Values estimated by a neural network for possibly hypothetical materials.

ML-r²SCAN run on Ho2O2(SO4) [C2/c] (remark: without LO-TO splitting) finished: highest phonon wavenumber at q = 0 (without LO–TO splitting) = 1196 cm⁻¹
ML-r2SCAN+U run on Mn3SiO8 [C2/m] finished: effective mass of electrons = 1.36 m0
ML-r2SCAN+rVV10 run on amorphous SiTaON (30.9 at.% Si, 6.3 at.% Ta, 33.3 at.% O and 29.5 at.% N) (remark: a learned potential made the glass) finished: material density = 3.97 g/cc
ML-r²SCAN run on AcWO4Cl [Pnma] finished: static dielectric constant ε_0 = 13.1
ML-HSE06 run on LiAlO2 [P63/mmc] finished: high-frequency relative permittivity = 2.88
ML-r2SCAN with hybrid band edges run on amorphous Si0.9Lu0.1O1.95 on 4H-SiC (remark: a learned potential made the glass; this method failed a lab check) finished: conduction band offset (barrier for electrons) = 2.64 eV
ML-r2SCAN+U run on Ba2CrFeGeO7 [P-1], neutral O vacancy, O-rich finished: formation enthalpy = 3.91 eV
ML-r2SCAN+rVV10 run on Co2Si(001) on top of BaHfN2(001), coincidence cell 2 (remark: this method failed a lab check) finished: ideal work of separation = 1.31 J/m²